At the ML-DFT-HSE06 level, O7 Sb2 Sn2 (space group P-1, #2) shows an optical dielectric constant of 4.27.
At the ML-DFT-r2SCAN level, glassy 41ZnO-38SnO2-21ZrO2 (mol%) (remark: a learned potential made the glass) shows a total dielectric constant (electronic + ionic) of 16.4.
At the ML-r²SCAN+rVV10 level, FrPt2Te3 (space group R-3m) shows a bulk modulus B0 of 27.6 GPa.
At the ML-r²SCAN+rVV10 level, Ca3 Na1 Nb1 S6 (space group Imm2, #44) shows a me* of 1.10 m0.
According to ML-r²SCANh, NpSc3BeB4O13 (space group P1) has an optical dielectric constant of 3.53.
According to ML-r²SCAN+rVV10 with HSE06 band edges, CdS(110) [F-43m]/KBr(100) [Fm-3m] has a barrier height for holes going from CdS to KBr of 1.17 eV.
According to ML-DFT-PBEsol, the (100) surface of GaAlO3 (space group C2/m) has an ionization potential (IP) of 7.03 eV.
At the ML-DFT-r2SCAN level, Cr3Ir on amorphous SiO2 (remark: a learned potential made the glass) shows an unrelaxed work of separation of 1.39 J/m^2.
According to ML-DFT-r2SCAN, an isolated Si solute atom in tantalum metal (Ta) (space group Im-3m, #229) has a ΔH_sol (elemental solute reference) of -0.68 eV.
At the ML-DFT-r2SCAN level, copper containing dissolved nitrogen at 800 kelvin shows an intergranular segregation free energy of -0.57 eV.
According to ML-RPBE, the (11-20) surface of Br3 Ce3 Ge1 S4 Se1 (space group P3m1, #156) has an E_ads(H) from RPBE of 0.05 eV.
According to ML-r²SCAN+rVV10, glassy 70.5SiO2-25.9TiO2-3.6P2O5 (mol%) (remark: a learned potential made the glass) has a density (d) of 2.47 g cm⁻³.
At the ML-DFT-r2SCAN level, Co/V site exchange in Co1 O4 V2 (space group C2/m, #12) (charge: 0) shows an energy cost of swapping two nearby atoms of 0.84 eV.
At the ML-DFT-r2SCAN level, La3Ti2Al3Cu2 (space group I4/mmm) shows a G-modulus of 31.8 GPa.
According to ML-r²SCAN, quasi-harmonic to first order, Co1 Te8 Ti4 (space group C2/m, #12) has a mean linear thermal expansion coefficient at 300 K from r2SCAN of 16.9 10⁻⁶/K.
At the ML-DFT-HSE06 level, the (121) surface of Mg2GeS4 (space group Imma) (from the bulk band edges) shows an ionization potential (IP) of 6.63 eV.
At the ML-r²SCAN+rVV10 level, Ba2CaPt3O6 (space group Fmmm) shows an estimated band gap of 1.68 eV.
At the ML-r²SCAN+U and HSE06 level, CuCo2(AsO4)2 (space group P-1) shows an optical dielectric constant of 3.46.
According to ML-r²SCAN+rVV10, Bi(01-12) [R-3m] on BaZnOS(010) [Cmcm] (remark: this method failed a lab check) has an ideal work of separation of 0.35 J/m^2.
At the ML-DFT-PBEsol level, the (211) surface of Hf1 Lu2 Mg1 (space group P4/mmm, #123) shows a work function Φ of 3.40 eV.
At the ML-HSE06+SOC level, the junction between InxAl1−xAs (x = 0.9375) and In0.625Al0.1875Ga0.1875As0.375Sb0.625 on a (001) GaAs0.25Sb0.75 substrate (remark: this method failed a lab check) shows a barrier height for holes going from In0.9375Al0.0625As to In0.625Al0.1875Ga0.1875As0.375Sb0.625 of -0.54 eV.
At the ML-r²SCAN+rVV10 level, amorphous Al68B25Ge7 oxide (remark: a learned potential made the glass) shows a density (d) of 3.06 g cm⁻³.
According to ML-DFT-r2SCAN, the (110) surface of Al2 O5 Zr1 (space group Cmc21, #36) (from the bulk band edges) has an ionization potential (IP) of 7.07 eV.
At the ML-RPBE level, the (112) surface of Mo1 Sb3 Sn2 (space group P-4m2, #115) shows an E_ads(H) from RPBE of -0.18 eV.